Machine-learning estimates, not calculations

With ML-predicted r2SCAN, we obtain for the +3 state of diffusing I interstitials in In2O3 (bixbyite) a diffusion barrier of 1.52 eV.
Calculations on Hf_Ca with a neighbouring V_Ca carrying total charge 0 in CaF2 in Fm-3m (fluorite-type) with ML-estimated r2SCAN yield a rate-limiting migration barrier of 2.93 eV.
Calculations on mobile interstitial I carrying total charge -1 in monoclinic ZrO2 with ML-predicted r2SCAN yield a hopping barrier for long-range diffusion of 1.75 eV.
With estimated r2SCAN, we obtain for Mg in interstitial configuration in the +2 charge state in 3C-SiC a diffusion barrier of 2.51 eV.
Calculations on Ba_Hf bound to a nearest-neighbour Hf vacancy [-6] in polar orthorhombic HfO2 with estimated HSE06 yield a migration barrier of 2.98 eV.